Read every value below as a machine-learned estimate of what the stated method would give, not as a calculation or measurement. Some random noise has been added.

For the relaxed adhesion energy (work per area to split the interface, minimized over which surface keeps the impurity) of a film of TiAl(101) on baddeleyite-structured HfO2(-111) with S at 0.90 monolayer coverage at the interface (remark: this method failed a lab check: a work of adhesion's change between two substrates), estimated r2SCAN+rVV10 yields 0.39 J/m2.
This section concerns the Ru(0001)/BaO-terminated BaSnO3(001) stack with 9.8 atoms of F per square nanometre between the layers (remark: not checked against measurements), whose separation energy per unit area (after relaxation, impurity kept on the side that minimizes the energy) in estimated r2SCAN is 1.23 J/m2.
[estimated HSE06] The E<sub>b</sub> for neutral pair from neutral constituents (energy released on pairing) for Pt<sub>Al</sub>–Mo<sub>i</sub> in wurtzite aluminium nitride is about 4.0 eV.
The estimated HSE06 functional places the binding energy (positive if they attract) (between neutral defects) for Ta on the Si site complexed with Cr on the Si site in zinc-blende Si0.5Ge0.5 (chemically ordered alloy) at 1.6 eV.
